Machine-learning estimates, not calculations

formula, symmetry, case, theory, remark, result
baddeleyite-type HfO2, -, substitutional Al on the Hf sublattice next to a N atom at an interstitial site, surrogate HSE06, shallow levels aren't counted, 0/-2 thermodynamic level below the CBM 2.62 eV
wurtzite AlN, -, Ga on N's site next to In on Al's site, ML-estimated HSE06, shallow levels aren't counted, +2/+1 level below the conduction band minimum 4.02 eV
cubic diamond (carbon), -, defect pair of vanadium in an interstitial position and Sn at a substitutional site, ML-estimated DFT-HSE06, shallow levels aren't counted, (0/−) acceptor level below the conduction band 0.93 eV
silicon, -, nearest-neighbour configuration of a single Ag atom replacing Si and an interstitial Si atom, ML-predicted HSE06, shallow levels aren't counted, charge transition level (0/-1) below the conduction band minimum 0.1 eV
baddeleyite (ZrO2), -, Be_Zr-Si_Zr pair, estimated HSE06, shallow levels aren't counted, CBM-referenced depth of ε(-3/-4) 0.01 eV
wurtzite BeO, P63mc, Mg on Be's site next to interstitial F, estimated HSE06, shallow levels aren't counted, transition level below conduction band (-1/-3) 0.56 eV